Estimated by a model fitted to DFT

With ML-estimated r2SCAN+rVV10, we obtain for orthorhombic VB(010) grown on tetragonal AlInAs2(001) [zincblende (100)] (remark: this method failed a lab check: work of separation) an ideal work of separation (W_sep) of 2.3 J m-2.
Calculations on P63/mmc Os(0001) on Fm-3m Ac(111) with ML-estimated r2SCAN+rVV10 yield an ideal work of separation (W_sep) of 3.38 J m-2.
Calculations on cubic RbCl(100) grown on cubic ScN(100) with ML-estimated r2SCAN+rVV10 yield an ideal work of separation (W_sep) of 0.37 J m-2.
Calculations on P-6m2 WC(10-11) on R3m Sb2TeSe2(0001) with ML-estimated r2SCAN+rVV10 (remark: this method failed a lab check: work of separation) yield an ideal work of separation (W_sep) of 1.54 J m-2.
Calculations on Pnma Cr3C(011) on P63/mmc Co(10-10) with ML-estimated r2SCAN+rVV10 yield an ideal work of separation (W_sep) of 5.07 J m-2.
With ML-estimated r2SCAN+rVV10, we obtain for R-3c LaCuO3(01-12) on P6322 Ni3N(0001) an ideal work of separation (W_sep) of 3.82 J m-2.
Calculations on tetragonal Ga2Te5(100) grown on orthorhombic InS(010) with ML-estimated r2SCAN+rVV10 yield an ideal work of separation (W_sep) of 0.2 J m-2.
With ML-estimated r2SCAN+rVV10, we obtain for P21/m HfTe3(001) on P63/mmc Be(10-10) an ideal work of separation (W_sep) of 0.72 J m-2.
Calculations on hexagonal Zr5Ge3(10-10) grown on cubic Li2Te(110) with ML-estimated r2SCAN+rVV10 (remark: this method failed a lab check: work of separation) yield an ideal work of separation (W_sep) of 1.43 J m-2.
Calculations on tetragonal V3B2(110) grown on rhombohedral RhF3(10-14) with ML-estimated r2SCAN+rVV10 (remark: this method failed a lab check: work of separation) yield an ideal work of separation (W_sep) of 5.45 J m-2.
With ML-estimated r2SCAN+rVV10, we obtain for Pnma Ir2Si(001) on Pm-3m RbCaF3(110) (remark: this method failed a lab check: work of separation) an ideal work of separation (W_sep) of 0.68 J m-2.
With ML-estimated r2SCAN+rVV10, we obtain for marcasite-type NiSb2(010) grown on tetragonal ZrS(001) an ideal work of separation (W_sep) of 0.59 J m-2.